a-Hf₀.₉₄Al₀.₀₆O₁.₇₇N₀.₁₃; ML-r²SCAN+rVV10 (remark: a learned potential made the glass); ΔE_form: -3.55 eV/atom
amorphous Hf64Mg24Ta12 oxide; ML-r²SCAN+rVV10 (remark: a learned potential made the glass); ΔE_form: -3.50 eV/atom
a-Fe₁₂Si₇₃S₁₅ (at.%); ML-r²SCAN+rVV10 (remark: a learned potential made the glass); ΔE_form: -0.01 eV/atom
a-Ge₂₉Si₄₀Te₁₁Se₂₀ (at.%); ML-r²SCAN+rVV10 (remark: a learned potential made the glass); ΔE_form: 0.02 eV/atom
a-(In₂O₃)₀.₆(TeO₂)₀.₃₃₆(GeO₂)₀.₀₆₄; ML-r²SCAN+rVV10 (remark: a learned potential made the glass); ΔE_form: -1.71 eV/atom
amorphous Si89Y11 oxynitride with 39% N; ML-r²SCAN+rVV10 (remark: a learned potential made the glass); ΔE_form: -2.23 eV/atom
a-(SiO₂)₀.₈₁₇(La₂O₃)₀.₁₂₄(B₂O₃)₀.₀₅₉; ML-r²SCAN+rVV10 (remark: a learned potential made the glass); ΔE_form: -3.10 eV/atom
amorphous Fe63Zr17Ni14P6; ML-r²SCAN (remark: a learned potential made the glass); ΔE_form: -0.09 eV/atom
a-(BaO)₀.₆₃(Al₂O₃)₀.₂₁₂(ZrO₂)₀.₁₅₈; ML-r²SCAN+rVV10 (remark: a learned potential made the glass); ΔE_form: -3.26 eV/atom
a-Sb₁₇B₃₂S₅₁ (at.%); ML-r²SCAN+rVV10 (remark: a learned potential made the glass); ΔE_form: -0.41 eV/atom
a-(ZrO₂)₀.₅₃₈(TiO₂)₀.₂₀₉(Y₂O₃)₀.₀₉₉(SiO₂)₀.₁₅₄; ML-r²SCAN+rVV10 (remark: a learned potential made the glass); ΔE_form: -3.55 eV/atom
amorphous Fe65P11B20W4; ML-r²SCAN (remark: a learned potential made the glass); ΔE_form: -0.05 eV/atom
a-Si₀.₈B₀.₂O₁.₇₆N₀.₀₉; ML-r²SCAN+rVV10 (remark: a learned potential made the glass); ΔE_form: -2.78 eV/atom
a-Ga₂₈As₄₈Se₂₄ (at.%); ML-r²SCAN+rVV10 (remark: a learned potential made the glass); ΔE_form: -0.25 eV/atom
a-(ZnO)₀.₆₆(WO₃)₀.₂₁(SiO₂)₀.₁₃; ML-r²SCAN+rVV10 (remark: a learned potential made the glass); ΔE_form: -2.02 eV/atom
a-(BaO)₀.₈₂(SiO₂)₀.₁₈; ML-r²SCAN+rVV10 (remark: a learned potential made the glass); ΔE_form: -3.03 eV/atom
a-(SiO₂)₀.₆₈₄(Ta₂O₅)₀.₃₁₆; ML-r²SCAN+rVV10 (remark: a learned potential made the glass); ΔE_form: -2.98 eV/atom
a-Hf₀.₄₃La₀.₃₁Al₀.₂₆O₀.₉₇N₀.₅; ML-r²SCAN+rVV10 (remark: a learned potential made the glass); ΔE_form: -2.89 eV/atom
a-As₁₉Sb₄₀S₄₁ (at.%); ML-r²SCAN+rVV10 (remark: a learned potential made the glass); ΔE_form: -0.07 eV/atom
a-Ge₃₁As₃₇Se₃₂ (at.%); ML-r²SCAN+rVV10 (remark: a learned potential made the glass); ΔE_form: -0.02 eV/atom
amorphous Si64Ca23B13 oxynitride with 23% N; ML-r²SCAN+rVV10 (remark: a learned potential made the glass); ΔE_form: -2.55 eV/atom
a-Ge₁₂Si₁₆Se₁₂S₆₀ (at.%); ML-r²SCAN+rVV10 (remark: a learned potential made the glass); ΔE_form: -0.38 eV/atom
a-Y₃₃Ge₁₀As₃₅Sb₂₂ (at.%); ML-r²SCAN+rVV10 (remark: a learned potential made the glass); ΔE_form: -0.72 eV/atom
Zr₅₇Y₃₅B₈ metallic glass (at.%); ML-r²SCAN (remark: a learned potential made the glass); ΔE_form: 0.10 eV/atom
a-(Y₂O₃)₀.₄₀₈(HfO₂)₀.₃₁(TiO₂)₀.₂₈₂; ML-r²SCAN+rVV10 (remark: a learned potential made the glass); ΔE_form: -3.76 eV/atom
a-Si₀.₇₇Ba₀.₂₃O₀.₇₉N₀.₆₅; ML-r²SCAN+rVV10 (remark: a learned potential made the glass); ΔE_form: -2.18 eV/atom
a-Si₀.₉Sr₀.₁O₀.₉₉N₀.₆₁; ML-r²SCAN+rVV10 (remark: a learned potential made the glass); ΔE_form: -2.20 eV/atom
a-Al₀.₆₇Y₀.₃₃O₀.₅N₀.₆₇; ML-r²SCAN+rVV10 (remark: a learned potential made the glass); ΔE_form: -2.29 eV/atom
a-(TiO₂)₀.₆₃₉(Al₂O₃)₀.₁₉(P₂O₅)₀.₁₇; ML-r²SCAN+rVV10 (remark: a learned potential made the glass); ΔE_form: -3.05 eV/atom
Fe₇₉B₁₄C₇ metallic glass (at.%); ML-r²SCAN (remark: a learned potential made the glass); ΔE_form: 0.10 eV/atom
Zr₆₆Ta₈W₇B₁₉ metallic glass (at.%); ML-r²SCAN (remark: a learned potential made the glass); ΔE_form: -0.04 eV/atom
a-In₁₄Sn₃Te₂₅S₅₈ (at.%); ML-r²SCAN+rVV10 (remark: a learned potential made the glass); ΔE_form: -0.17 eV/atom